sodium bismuth hydride (Na$_2$BiH) (P4/nmm, no. 129) by ML-r²SCAN+rVV10 => heat of formation -0.32 eV/atom
Ba2Sr3Y2Pb9S17 (P-1) by ML-r2SCAN => heat of formation -1.47 eV/atom
Ge$_2$WO$_5$ (Pbcn, no. 60) by ML-r2SCAN => heat of formation -1.72 eV/atom
Ba$_2$YIrZn$_6$ intermetallic (Fm$\bar{3}$m, no. 225) by ML-r2SCAN => heat of formation -0.32 eV/atom